Estimated by a model fitted to DFT

When the W<sub>Hf</sub>–Ti<sub>Hf</sub> pair in monoclinic hafnium(IV) oxide is calculated with estimated HSE06 hybrid DFT (remark: shallow levels aren't counted), the (2+/+) charge transition level above the VBM is 2.9 eV.
We ran ML-estimated HSE06 hybrid DFT on a vacancy of O next to interstitial F in monoclinic ZrO2 (P21/c) (remark: shallow levels aren't counted) and found that its (2+/+) charge transition level above the VBM is 0.55 eV.
When Fe on Hf's site next to Sn on Hf's site in HfSiO4 (I41/amd) is calculated with ML-estimated HSE06 hybrid DFT (remark: shallow levels aren't counted), the (0/−) charge transition level above the VBM is 1.49 eV.
We ran surrogate HSE06 hybrid DFT on the O<sub>i</sub>–Zn<sub>Ga</sub> pair in monoclinic gallium sesquioxide (remark: shallow levels aren't counted) and found that its (2+/+) charge transition level above the VBM is 0.46 eV.
We ran ML-predicted HSE06 hybrid DFT on the C<sub>Si</sub>–Ag<sub>Si</sub> pair in diamond cubic elemental silicon (Fd-3m) (remark: shallow levels aren't counted) and found that its (0/−) charge transition level above the VBM is 0.65 eV.
We ran ML-predicted HSE06 hybrid DFT on the V<sub>Si</sub>–Nb<sub>Si</sub> pair in α-quartz silicon(IV) oxide (remark: shallow levels aren't counted) and found that its (0/−) charge transition level above the VBM is 3.97 eV.
We ran estimated HSE06 hybrid DFT on the H<sub>i</sub>–B<sub>Al</sub> pair in corundum (aluminum(III) oxide) (remark: shallow levels aren't counted) and found that its (−/3−) charge transition level above the VBM is 7.7 eV.
When the P<sub>Si</sub>–Bi<sub>C</sub> pair in 4H-carborundum (P6<sub>3</sub>mc) is calculated with ML-HSE06 hybrid DFT (remark: shallow levels aren't counted), the (2+/0) charge transition level above the VBM is 1.89 eV.